Be(B) in Ca3B2N4 [Pnnm, #58] was studied in ML-DFT-HSE06 (remark: further charges may be stable), where its transition level above valence band (0/-1) equals 0.78 eV.
Within ML-r2SCAN with HSE06 band edges, Cl(O) in ScTaO4 (scandium tantalum oxide) [P2/c, #13] (remark: further charges may be stable) is found to have a transition level above valence band (0/-1) of 4.96 eV.
Sn(P) in RuP4 (ruthenium phosphide) [P-1, #2] was studied in ML-DFT-HSE06 (remark: further charges may be stable), where its transition level above valence band (0/-1) equals 0.42 eV.
Within ML-DFT-HSE06, N on C's site in N4C3 [R-3m] (remark: further charges may be stable) is found to have a transition level above valence band (0/-1) of 2.79 eV.
Within ML-r2SCAN with HSE06 band edges, N on O's site in Sr4CaO5 [I4/m] (remark: further charges may be stable) is found to have a transition level above valence band (0/-1) of 2.59 eV.
Ca(Te) in Ca4Bi2Te (calcium bismuth telluride) [I-42d, #122] was studied in ML-DD-RSH-CAM (remark: further charges may be stable), where its transition level above valence band (0/-1) equals 0.98 eV.
Li(Sr) in SrCaRuH6 (strontium calcium ruthenium hydride) [F-43m, #216] was studied in ML-r2SCAN with HSE06 band edges (remark: further charges may be stable), where its transition level above valence band (0/-1) equals 1.39 eV.
Within ML-DFT-HSE06, Pr(Ba) in Ba8Ga8O19 (barium gallium oxide) [C2/m, #12] (remark: further charges may be stable; 4f levels left out) is found to have a transition level above valence band (0/-1) of 3.27 eV.
Within ML-DD-RSH-CAM, Cr(Hf) in Hf3SiO8 [I-42m, #121] (remark: further charges may be stable) is found to have a transition level above valence band (0/-1) of 2.23 eV.
Nb(Ga) in BaGaSnH (barium gallium tin hydride) [P3m1, #156] was studied in ML-r2SCAN with HSE06 band edges (remark: further charges may be stable), where its transition level above valence band (0/-1) equals 0.71 eV.
Within ML-DFT-HSE06, Al(Ge) in Ge3TeSe2 [P3m1, #156] (remark: further charges may be stable) is found to have a transition level above valence band (0/-1) of 0.32 eV.
Within ML-r2SCAN with HSE06 band edges, V(Tl) in TlCuPTeSe2 [P21/c, #14] (remark: further charges may be stable) is found to have a transition level above valence band (0/-1) of 0.11 eV.
Fe(Mg) in MgB2C2 [Cmce, #64] was studied in ML-r2SCAN with HSE06 band edges (remark: further charges may be stable), where its transition level above valence band (0/-1) equals 1.60 eV.
Within ML-DD-RSH-CAM, Ge(B) in YBO2Se [Cmc21, #36] (remark: further charges may be stable) is found to have a transition level above valence band (0/-1) of 1.99 eV.
Within ML-DD-RSH-CAM, Sb(Sn) in foordite (SnNb2O6) (remark: further charges may be stable) is found to have a transition level above valence band (0/-1) of 2.62 eV.
Within ML-r2SCAN with HSE06 band edges, Se vacancy in CuGa5Se8 [C2] (remark: further charges may be stable) is found to have a transition level above valence band (0/-1) of 1.25 eV.
Within ML-r2SCAN with HSE06 band edges, Zn(Ga) in ordered GaAs0.25P0.75 [P-43m, #215] (remark: further charges may be stable) is found to have a transition level above valence band (0/-1) of 0.03 eV.
Cl on O's site in C17H19NO3 [P21] was studied in ML-DFT-HSE06 (remark: further charges may be stable), where its transition level above valence band (0/-1) equals 4.36 eV.
Within ML-r2SCAN with HSE06 band edges, Al on Ti's site in Ba2HfTiO6 [P4mm] (remark: further charges may be stable) is found to have a transition level above valence band (0/-1) of 0.77 eV.
Mg on Nd's site in TlNdS2 [R-3m] was studied in ML-r2SCAN+rVV10 with HSE06 band edges (remark: further charges may be stable; 4f levels left out), where its transition level above valence band (0/-1) equals 0.00 eV.
Within ML-r2SCAN with HSE06 band edges, K(Ba) in BaMg3TiN4 (barium magnesium titanium nitride) [Cm, #8] (remark: further charges may be stable) is found to have a transition level above valence band (0/-1) of 0.54 eV.
Within ML-DD-RSH-CAM, Ba(P) in ordered Sr0.5Ca0.5P [P-62m, #189] (remark: further charges may be stable) is found to have a transition level above valence band (0/-1) of 0.91 eV.
Within ML-DFT-HSE06, N(S) in Ag3PS4 [Pmn21, #31] (remark: further charges may be stable) is found to have a transition level above valence band (0/-1) of 0.34 eV.
Within ML-r2SCAN with HSE06 band edges, V(F) in Na3NbF8 (sodium niobium fluoride) [C2/c, #15] (remark: further charges may be stable) is found to have a transition level above valence band (0/-1) of 6.58 eV.